Estimated by a model fitted to DFT

Q: What does surrogate HSE06 give for Li on Hf's site next to interstitial Be in monoclinic HfO2 (space group P21/c) (remark: shallow levels aren't counted)?
A: The (+2/+1) level measured from the valence band maximum is 0.43 eV.

Q: What does ML-predicted r2SCAN give for interstitially diffusing Cu, q = 0 in 4H-SiC?
A: The hopping barrier for long-range diffusion is 0.97 eV.

Q: What does ML-predicted HSE06 give for a single Hf atom replacing In next to the In vacancy in zinc-blende InP (space group F-43m)?
A: The pair binding energy (Hf_In(+1) + v_In(-1) → Hf_In–v_In(0)) is 0.51 eV.

Task: estimate the surrogate HSE06 result for the Ti_W-H_i complex in tungstenite (WS2) (space group P63/mmc) (remark: shallow levels aren't counted).
Answer: depth of the 0/-1 level below the CBM 1.39 eV

Q: What does ML-estimated r2SCAN give for Ca(Ga) diffusing via V(Ga) with charge +2 in zinc-blende GaSb?
A: The rate-limiting migration barrier is 1.79 eV.

Q: What does ML-HSE06 give for interstitial boron diffusion in GeO2 (space group P3121) (α-quartz, charge -1)?
A: The diffusion barrier is 2.22 eV.

Task: estimate the ML-HSE06 result for the nearest-neighbour pair of Sr at a site normally held by Zr and a single Cl interstitial in m-ZrO2 (remark: shallow levels aren't counted).
Answer: thermodynamic +1/-1 level above the valence band 1.28 eV

Q: What does ML-predicted r2SCAN give for the +2 state of interstitially diffusing Se in C (diamond-cubic)?
A: The migration barrier is 5 eV.

Task: estimate the surrogate HSE06 result for C on In's site next to Zn on In's site in bixbyite In2O3 (space group Ia-3) (remark: shallow levels aren't counted).
Answer: (+2/+1) level measured from the valence band maximum 0.45 eV

Task: estimate the surrogate HSE06 result for the nearest-neighbour configuration of S occupying one Ge site and one Te atom in place of a host Ge atom in diamond-cubic Ge (space group Fd-3m).
Answer: neutral complex dissociation energy 1.67 eV

Q: What does estimated r2SCAN give for Ta_i in the +2 charge state in HfZrO4 (space group Pc) (ordered ferroelectric)?
A: The kinetic barrier to long-range diffusion is 2.41 eV.

Task: estimate the ML-HSE06 result for one N atom in an interstitial position next to the Na_i defect in hexagonal La2O3.
Answer: binding energy for N_i(+1) + Na_i(+1) → N_i–Na_i(+2) 0.1 eV

Task: estimate the ML-estimated HSE06 result for the B_Si-Ba_Si pair in β-Si3N4.
Answer: fixed-charge binding energy for B_Si(-1) + Ba_Si(-1) → B_Si–Ba_Si(-2) 0.67 eV

Q: What does ML-estimated r2SCAN give for the interstitial Nb atom in the +3 charge state in GaAs (space group F-43m) (zinc-blende)?
A: The kinetic barrier to long-range diffusion is 1.74 eV.

Task: estimate the ML-r2SCAN result for Sb migration by the interstitial mechanism in Al2O3 (space group C2/m) (θ-phase, charge +3).
Answer: diffusion barrier 1.36 eV

Q: What does ML-estimated HSE06 give for a nearest-neighbor pair of a Li_Al substitution and a Fe_Al substitution in wurtzite AlN (space group P63mc) (remark: shallow levels aren't counted)?
A: The transition level above valence band (-2/-3) is 4.64 eV.